| formula | method | remark | Young modulus [GPa] |
|---|---|---|---|
| amorphous Zr49Al44Ta7 oxide | ML-r²SCAN+rVV10 | a learned potential made the glass | 142 |